orthorhombic PtSi(100)/TiO₂(101) (P4₂/mnm) | ML-r²SCAN+rVV10 (remark: this method failed a lab check) | work of separation: 1.60 J m⁻²
tetragonal Bi₂O₂Te(112)/hexagonal InN(101̄0) | ML-r²SCAN+rVV10 (remark: this method failed a lab check) | work of separation: 1.27 J m⁻²
Pnma PdGe(011) on Pnma CaSnO3(010) | ML-r²SCAN+rVV10 (remark: this method failed a lab check) | work of separation: 1.51 J m⁻²
monoclinic TiO(001)/cubic SrO(100) | ML-r²SCAN+rVV10 (remark: this method failed a lab check) | work of separation: 1.23 J m⁻²
cubic Rh(111)/cubic Y₃Al₅O₁₂(110) | ML-r²SCAN+rVV10 (remark: this method failed a lab check) | work of separation: 1.71 J m⁻²
cubic Rb₂S(111)/tetragonal Ba₂SnO₄(001), lattice match 2 | ML-r²SCAN+rVV10 (remark: this method failed a lab check) | work of separation: 0.34 J m⁻²
hexagonal ZrTe(101̄0)/TiO₂(110) (P4₂/mnm) | ML-r²SCAN+rVV10 (remark: this method failed a lab check) | work of separation: 0.35 J m⁻²
cubic AgCl(100)/cubic MgAl₂O₄(100) | ML-r²SCAN+rVV10 (remark: this method failed a lab check) | work of separation: 1.13 J m⁻²
hexagonal ThNi₂(101̄0)/tetragonal SeO₂(100) | ML-r²SCAN+rVV10 (remark: this method failed a lab check) | work of separation: 5.02 J m⁻²
cubic Cu₁₅Si₄(110)/tetragonal Cu₂ZnGeTe₄(001) | ML-r²SCAN+rVV10 (remark: this method failed a lab check) | work of separation: 1.68 J m⁻²
cubic LaAlO₃(110)/rhombohedral CaPtF₆(011̄2) | ML-r²SCAN+rVV10 (remark: this method failed a lab check) | work of separation: 1.03 J m⁻²
Pnma MoO3(100) on Fm-3m Pd(100), fit 4 | ML-r²SCAN+rVV10 (remark: this method failed a lab check) | work of separation: 1.10 J m⁻²
tetragonal Pb₂ZrTiO₆(100) [perovskite (110)]/tetragonal CuGaS₂(101) | ML-r²SCAN+rVV10 (remark: this method failed a lab check) | work of separation: 1.08 J m⁻²
cubic MgIn₂S₄(100)/cubic Nb(100) | ML-r²SCAN+rVV10 (remark: this method failed a lab check) | work of separation: 3.24 J m⁻²
I41/a AgTcO4(112) on R-3m BaGeF6(10-10), fit 2 | ML-r²SCAN+rVV10 (remark: this method failed a lab check) | work of separation: 0.43 J m⁻²
cubic Cr(110)/tetragonal AgLaOS(001), lattice match 4 | ML-r²SCAN+rVV10 (remark: this method failed a lab check) | work of separation: 2.15 J m⁻²